{"compound": "NpUBa2O6", "space_group": "P-1, no. 2", "method": "ML-r²SCAN+U", "mean field temperature [K]": 79}
{"compound": "P-3m1 MgO2H2(0001) on C2/m AlNbO4(20-1), fit 3", "method": "ML-r²SCAN+rVV10", "interface dipole [eV]": -1.91}